## SrSiO3 in C2/c, Li on Sr's site
ML-r2SCAN with HSE06 band edges results
remark: further charges may be stable
acceptor ionization energy (0/−): 1.86 eV

## Ge in P63/mmc, Sb on Ge's site
ML-HSE results
remark: further charges may be stable
acceptor ionization energy (0/−): 0.64 eV

## calcium diazide in Fddd, interstitial hydrogen
ML-r2SCAN with HSE06 band edges results
remark: further charges may be stable
acceptor ionization energy (0/−): 2.89 eV

## cubic dysprosium sesquioxide, nitrogen substituting for oxygen
ML-HSE results
remark: further charges may be stable; 4f levels left out
acceptor ionization energy (0/−): 2.39 eV

## W3Te2Se4 in P-6m2, Ni on W's site
ML-HSE results
remark: further charges may be stable
acceptor ionization energy (0/−): 0.73 eV

## In7GaAs8 in F-43m, phosphorus substituting for arsenic
ML-r2SCAN+rVV10 with HSE06 band edges results
remark: further charges may be stable
acceptor ionization energy (0/−): 0.99 eV

## SrLaSbSe in R3m, samarium substituting for lanthanum
ML-r2SCAN+rVV10 with HSE06 band edges results
remark: further charges may be stable; 4f levels left out
acceptor ionization energy (0/−): 1.13 eV

## gallium monoarsenide in P63mc, carbon substituting for arsenic
ML-r2SCAN with HSE06 band edges results
remark: further charges may be stable
acceptor ionization energy (0/−): 0.03 eV